## Lu3Zn9GaAg2Pt4 (P3m1)
ML-r2SCAN, from the Fermi surface results
mean plasma energy ħω_p: 4.42 eV

## Y6Pd2Ga (Immm)
ML-DFT (r2SCAN) results
plasma energy: 1.56 eV

## In5Ag3Ba2 (#115)
ML-DFT (r2SCAN) results
plasma energy: 4.22 eV

## Tl3Mg5 (#65)
ML-DFT (r2SCAN) results
plasma energy: 6.87 eV

## GdBa5I4 (#87)
ML-r2SCAN, from the Fermi surface results
mean plasma energy ħω_p: 1.61 eV

## Mo2VTa (#51)
ML-DFT (r2SCAN) results
plasma energy: 7.11 eV

## Ru8VSi7 (#221)
ML-DFT (r2SCAN) results
plasma energy: 3.67 eV

## Hf4AuGa3 (Pmm2)
ML-DFT (r2SCAN) results
plasma energy: 3.77 eV

## Mn3CoSe6 (#25)
ML-r2SCAN+rVV10, from the Fermi surface results
mean plasma energy ħω_p: 2.36 eV

## RuRhLa2 (#123)
ML-DFT (r2SCAN) results
plasma energy: 4.62 eV

## Co2La7Ge3 (#65)
ML-DFT (r2SCAN) results
plasma energy: 2.19 eV

## Zn11Ba (#141)
ML-DFT (r2SCAN) results
plasma energy: 3.73 eV